Estimates, from a fitted model

Columns: ML-estimated static dielectric constant; ML-estimated bulk modulus [GPa]; ML-estimated formation enthalpy [eV/atom]; ML-estimated hardness [GPa]; ML-estimated Debye temperature [kelvins]
B3Mg4NdO10 is 9.5 134 -3.10 9.1 605
CoNdNiO4 is 16.4 148 -2.20 7.8 409
Cs5EuZn2I12O24 is 9.0 33.2 -1.05 2.73 178
AlB3Ba4O10 is 10.1 78 -3.15 5.3 332
CdLa2O4 is 25.3 112 -3.02 5.0 344
Ca5Ta2Sb2O15 is 23.2 150 -2.93 8.1 509
CuMnO3 is 14.9 128 -1.42 8.2 469
GdKOS is 12.5 60 -2.62 2.64 307